README: all listed values are machine-learned estimates of what the stated method would give and should not be cited as calculations or measurements. Some random noise has been added.

For a system consisting of F at an interstitial site at the boundary between Ge(100) and a film of ScPt3 (relaxed from COD 1523300) (remark: an idealized interface), the ML-DFT (r2SCAN) segregation energy is -0.7 eV.
The short answer is that the ML-DFT (r2SCAN) interface segregation energy for Ge at a site normally held by Si at the interface that Si(100) forms with amorphous Ta0.9Nb0.1O2.5 (remark: an idealized interface; a learned potential made the glass) is about 0.32 eV.
Estimated dopant segregation energy for the NiGe/Si(110) interface with an extra Ta atom between lattice sites (remark: an idealized interface) (ML-DFT (r2SCAN)): about -2.2 eV.
If you need the interfacial dopant segregation energy for Mn at an interstitial site sitting between the Pd5In3 film and the Si(111) surface (remark: an idealized interface), ML-DFT (r2SCAN) gives -1.8 eV.
Question: For the Te_Si substitutional defect at the interface of Si(110) with an overlayer of VSi2 (remark: an idealized interface), what is the best-site segregation energy (interface minus semiconductor interior) in ML-DFT (r2SCAN)? Answer: -2.1 eV.
